Estimated by a model fitted to DFT

Crystal  Space group  System  Theory  Binding energy for La_Hf(+1) + Te_O(+6) → La_Hf–Te_O(+7) [eV]
monoclinic HfO2  P21/c  1NN complex of Te on the O sublattice with one La atom in place of a host Hf atom  estimated HSE06  1.55